compound & functional & n-type Schottky barrier height [eV] \\
\hline
film of Rh (001) on antifluorite-structured Li₂O (111) & ML-r2SCAN+rVV10 with HSE06 band edges & 4.39 \\